| compound | symmetry | method | Debye characteristic temperature from the first moment of the phonon spectrum [K] |
|---|---|---|---|
| Hg7P10I | P-31m, #162 | ML-DFT (r2SCAN) | 374 |
| Mg3MnS4 | I-42m, #121 | ML-DFT (r2SCAN) | 450 |
| HfNBr | Pmmn | ML-r2SCAN+rVV10 | 527 |
| Ba(NH2)2 | P21/c | ML-DFT (r2SCAN) | 1932 |
| Ba4Sr6La5Ir5N30 | I4/mmm, #139 | ML-DFT (r2SCAN) | 644 |
| BaCa5O6 | C2/m, #12 | ML-DFT (r2SCAN) | 495 |
| RhBO3 | R-3c, #167 | ML-r2SCAN+U | 1100 |
| LiYAs2O7 | C2 | ML-DFT (r2SCAN) | 759 |